Estimated by a model fitted to DFT

[ML-estimated hybrid DFT (HSE06)] corundum (Al2O3), Mg_Al-Sn_Al complex: complex binding energy for neutral pair from neutral constituents (> 0 is attractive) = 5.82 eV
[ML-predicted hybrid DFT (HSE06)] zinc-blende InP in F-43m, Ba on In's site next to Sr on In's site: complex binding energy for (Ba_In–Sr_In)⁻² formed from Ba_In⁻¹ + Sr_In⁻¹ (> 0 is attractive) = -0.24 eV
[estimated hybrid DFT (HSE06)] hexagonal GaN, P_N-Cl_i complex: complex binding energy for p-type limit, EF = Ev (> 0 is attractive) = 0.37 eV
[ML-estimated hybrid DFT (HSE06)] cubic diamond (C), Zn_C-Mn_i complex: complex binding energy for neutral pair from neutral constituents (> 0 is attractive) = 6.69 eV
[ML-hybrid DFT (HSE06)] wurtzite AlN in No. 186, S_N-Na_i complex: complex binding energy for neutral pair from neutral constituents (> 0 is attractive) = 1.02 eV
[surrogate hybrid DFT (HSE06)] β-Ga2O3 in C2/m, Cl on O's site next to Y on Ga's site: complex binding energy for (Cl_O–Y_Ga)⁺¹ formed from Cl_O⁺¹ + Y_Ga⁰ (> 0 is attractive) = -0.15 eV
[estimated hybrid DFT (HSE06)] monoclinic HfO2, N_O-Sc_Hf complex: complex binding energy for (N_O–Sc_Hf)⁺³ formed from N_O⁺⁴ + Sc_Hf⁻¹ (> 0 is attractive) = 1.47 eV
[ML-hybrid DFT (HSE06)] wurtzite ZnO in P63mc, As on Zn's site next to interstitial H: complex binding energy for (As_Zn–H_i)⁺⁴ formed from As_Zn⁺³ + H_i⁺¹ (> 0 is attractive) = -1.34 eV
[ML-hybrid DFT (HSE06)] CuAu-type GaInAs2, F_As-P_Ga complex, ordered alloy phase: complex binding energy for (F_As–P_Ga)⁰ formed from F_As⁰ + P_Ga⁰ (> 0 is attractive) = 1.39 eV
[ML-estimated hybrid DFT (HSE06)] h-BN in P63/mmc, Re on B's site next to interstitial C: complex binding energy for (Re_B–C_i)⁻¹ formed from Re_B⁰ + C_i⁻¹ (> 0 is attractive) = 3.84 eV
[ML-hybrid DFT (HSE06)] α-quartz SiO2 in P3221, Be on Si's site next to interstitial H: complex binding energy for p-type limit, EF = Ev (> 0 is attractive) = 0.94 eV
[ML-hybrid DFT (HSE06)] diamond cubic Si, Co_i-N_i complex: complex binding energy for (Co_i–N_i)⁺¹ formed from Co_i⁺¹ + N_i⁰ (> 0 is attractive) = 0.89 eV
[ML-predicted hybrid DFT (HSE06)] α-Ge, Li_i-N_i complex: complex binding energy for (Li_i–N_i)⁰ formed from Li_i⁺¹ + N_i⁻¹ (> 0 is attractive) = 1.05 eV
[surrogate hybrid DFT (HSE06)] 3C-SiC in F-43m, interstitial K next to interstitial Mn: complex binding energy for (K_i–Mn_i)⁺³ formed from K_i⁺¹ + Mn_i⁺² (> 0 is attractive) = -0.63 eV
[estimated hybrid DFT (HSE06)] ZrHfO4 in No. 7, Se_O-V_Zr complex, ordered alloy phase: complex binding energy for (Se_O–V_Zr)⁻⁴ formed from Se_O⁰ + V_Zr⁻⁴ (> 0 is attractive) = 1.51 eV
[ML-hybrid DFT (HSE06)] zinc-blende GaAs, As_Ga-Li_i complex: complex binding energy for neutral pair from neutral constituents (> 0 is attractive) = 0.32 eV